Estimates for ideal, clean interfaces

| compound | functional | remark | separation work [J/m^2] |
|---|---|---|---|
| hexagonal CdS (10-10)/orthorhombic Cs2Se3 (110) junction | ML-predicted r2SCAN+rVV10 | - | 0.47 |
| hexagonal Cr2AlC (0001)/tetragonal PbClF (001) junction | ML-predicted r2SCAN+rVV10 | this method failed a lab check: work of separation | 1.01 |
| cubic Rb2SnCl6 (111)/orthorhombic RuAs2 (001) junction | ML-predicted r2SCAN+rVV10 | - | 0.65 |
| hexagonal Ti (0001)/pyrochlore La2Zr2O7 (110) junction | ML-predicted r2SCAN+rVV10 | this method failed a lab check: work of separation | 1.58 |
| L12 NbIr3 (100)/cubic CsBr (110) junction | ML-predicted r2SCAN+rVV10 | this method failed a lab check: work of separation | 0.71 |
| rutile RuO2 (100)/trirutile MgSb2O6 (100) junction | ML-predicted r2SCAN+rVV10 | this method failed a lab check: work of separation | 3.26 |
| bcc Li (111)/trigonal Ni2In3 (0001) junction | ML-predicted r2SCAN+rVV10 | - | 2.09 |
| trigonal Ag2F (01-11)/rhombohedral B6As (10-11) junction | ML-predicted r2SCAN+rVV10 | this method failed a lab check: work of separation | 2.1 |
| body-centered tetragonal In (110)/cubic C (100) junction | ML-predicted r2SCAN+rVV10 | this method failed a lab check: work of separation | 3.29 |
| C15 YRh2 (111)/hcp Lu (0001) junction | ML-predicted r2SCAN+rVV10 | - | 3.41 |
| cubic Mo3Ga (100)/tetragonal TaAs (001) junction | ML-predicted r2SCAN+rVV10 | - | 5.58 |
| Pm-3m ScPt(110) on Pa-3 CuS2(110) | ML-predicted r2SCAN+rVV10 | - | 3.01 |